{"compound": "ZnCa2N", "space_group": "Cmcm", "method": "ML-r2SCAN", "remark": "without LO-TO splitting", "top optical phonon [cm⁻¹]": 456}
{"compound": "CuNa2P", "space_group": "Cmcm", "method": "ML-r2SCAN", "remark": "without LO-TO splitting", "top optical phonon [cm⁻¹]": 366}
{"compound": "BaPF7", "space_group": "P-1", "method": "ML-r2SCAN", "remark": "without LO-TO splitting", "top optical phonon [cm⁻¹]": 863}
{"compound": "TiGeO3", "space_group": "R-3", "method": "ML-PBEsol+U", "remark": "without LO-TO splitting", "top optical phonon [cm⁻¹]": 701}
{"compound": "NbGaSr4O8", "space_group": "Cmmm", "method": "ML-r2SCAN", "remark": "without LO-TO splitting", "top optical phonon [cm⁻¹]": 822}
{"compound": "Tl3Ba5", "space_group": "P63/mcm", "method": "ML-r2SCAN", "remark": "without LO-TO splitting", "top optical phonon [cm⁻¹]": 112}
{"compound": "TiBi3Ag3S8", "space_group": "R-3m", "method": "ML-r2SCAN", "remark": "without LO-TO splitting", "top optical phonon [cm⁻¹]": 284}
{"compound": "Sr2TiO4", "space_group": "P21/c", "method": "ML-r2SCAN", "remark": "without LO-TO splitting", "top optical phonon [cm⁻¹]": 808}
{"compound": "RaClF", "space_group": "P4/nmm", "method": "ML-r2SCAN+rVV10", "remark": "without LO-TO splitting", "top optical phonon [cm⁻¹]": 260}
{"compound": "Li2Ca3La2O7", "space_group": "P42/nmc", "method": "ML-HSEsol", "remark": "without LO-TO splitting", "top optical phonon [cm⁻¹]": 656}
{"compound": "Co2VO3(PO4)", "space_group": "Cm", "method": "ML-r2SCAN+U", "remark": "without LO-TO splitting", "top optical phonon [cm⁻¹]": 1077}
{"compound": "TmY2GdPoTeO4", "space_group": "Cm", "method": "ML-r2SCAN", "remark": "without LO-TO splitting", "top optical phonon [cm⁻¹]": 546}
{"compound": "LiTlBr2", "space_group": "I4/mcm", "method": "ML-r2SCAN+rVV10", "remark": "without LO-TO splitting", "top optical phonon [cm⁻¹]": 337}
{"compound": "InGeSe3", "space_group": "P-31m", "method": "ML-r2SCAN+rVV10", "remark": "without LO-TO splitting", "top optical phonon [cm⁻¹]": 323}
{"compound": "Al2SiSb2Se4", "space_group": "I-42d", "method": "ML-r2SCAN", "remark": "without LO-TO splitting", "top optical phonon [cm⁻¹]": 467}
{"compound": "W2Mg3H18", "space_group": "R-3c", "method": "ML-r2SCAN", "remark": "without LO-TO splitting", "top optical phonon [cm⁻¹]": 2368}
{"compound": "Ba3SrIrO6", "space_group": "R-3c", "method": "ML-PBEsol+U", "remark": "without LO-TO splitting", "top optical phonon [cm⁻¹]": 557}
{"compound": "Mo4CoK4O15", "space_group": "P-3", "method": "ML-r2SCAN+U", "remark": "without LO-TO splitting", "top optical phonon [cm⁻¹]": 968}
{"compound": "V2HfCaO8", "space_group": "I-4m2", "method": "ML-r2SCAN", "remark": "without LO-TO splitting", "top optical phonon [cm⁻¹]": 946}
{"compound": "Y2Hf2ZrTa2Ti2O18", "space_group": "Pna21", "method": "ML-r2SCAN", "remark": "without LO-TO splitting", "top optical phonon [cm⁻¹]": 850}
{"compound": "IrAsSe3", "space_group": "Pnma", "method": "ML-HSE06+D3", "remark": "without LO-TO splitting", "top optical phonon [cm⁻¹]": 271}
{"compound": "Ca10HfSi2RhO10", "space_group": "P-42m", "method": "ML-r2SCAN", "remark": "without LO-TO splitting", "top optical phonon [cm⁻¹]": 693}
{"compound": "Al2BAs3O12", "space_group": "P63/m", "method": "ML-r2SCANh", "remark": "without LO-TO splitting", "top optical phonon [cm⁻¹]": 1254}
{"compound": "HgMg2Sr2Se4S", "space_group": "Cm", "method": "ML-r2SCANh", "remark": "without LO-TO splitting", "top optical phonon [cm⁻¹]": 357}